Values estimated by a neural network for possibly hypothetical materials (not calculations):

[ML-r²SCAN+rVV10 with HSE06 band edges] GaTe monolayer on an IrTe2 electrode (remark: this method failed a lab check): n-SBH = 1.06 eV
[ML-r²SCAN+rVV10 with HSE06 band edges] MoSi2N4 monolayer on an Ir(110) electrode (remark: this method failed a lab check): n-SBH = 0.28 eV
[ML-r²SCAN+rVV10 with HSE06 band edges] Sb2Te3 monolayer on a CoSi2(111) electrode (remark: this method failed a lab check): n-SBH = -0.03 eV
[ML-r²SCAN+rVV10 with HSE06 band edges] PdSe2 monolayer on a Ru(0001) electrode (remark: this method failed a lab check): n-SBH = 1.07 eV
[ML-r²SCAN+rVV10 with HSE06 band edges] monolayer TiS3 on Ni(111) (remark: this method failed a lab check): n-SBH = 0.19 eV
[ML-r²SCAN+rVV10 with HSE06 band edges] BiOBr monolayer on a Cu(100) electrode (remark: this method failed a lab check): n-SBH = -0.51 eV
[ML-r²SCAN+rVV10 with HSE06 band edges] BiOI monolayer on a TiSe2 electrode (remark: this method failed a lab check): n-SBH = 0.63 eV
[ML-r²SCAN+rVV10 with HSE06 band edges] α-In2Se3 monolayer (tetrahedral In down) on a Cd(10-10) electrode (remark: this method failed a lab check): n-SBH = 0.15 eV